A fitted model's guesses (not calculations).

GeI2Br2 [F-43m] by ML-HSE06 hybrid DFT => electronic contribution to the dielectric constant 3.50
CaTe [Fm-3m] by ML-r²SCANh => electronic contribution to the dielectric constant 5.68